Approximate values: calculated results with some random noise added.

Approximate r2SCAN+rVV10 with HSE06 band edges puts the valence offset (film less substrate) for a monoclinic GdNbO₄(110)/tetragonal SnO₂(100) heterostructure (remark: 4f levels left out) at about 1.4 eV.
Note on Ru3Lu on amorphous HfO2 (remark: a learned potential made the glass): unrelaxed work of separation with approximate DFT (r2SCAN) is 3.42 J/m².
Here the valence band offset (Si0.75Ge0.25 less Si) for the interface of Si₀.₇₅Ge₀.₂₅ grown on (110) silicon (remark: the alloy is an ordered stand-in) is given by approximate DFT (r2SCAN) as 0.30 eV.
Property: migration barrier (in all three dimensions); system: migration of the Ge(Ga)–V(Ga) pair in gallium monophosphide (GaP) (-2 charge state); approximate DFT (r2SCAN) value: about 2.41 eV.
The table lists the approximate r2SCAN (VASP, on a learned potential's structure, cutoff ev: 450, mesh ang: 32, semicore: True) segregation energy per defect for the O-doped Mo Σ17(530) grain boundary (interstitial site 2) as -1.95 eV.
Going by approximate DFT (r2SCAN), the binding energy (positive if they attract) (N_O(+1) + Si_Hf(0) → N_O–Si_Hf(+1)) for the Si(Hf)-N(O) associate in hafnium(IV) silicate (HfSiO₄) (#141) should be 1.7 eV.
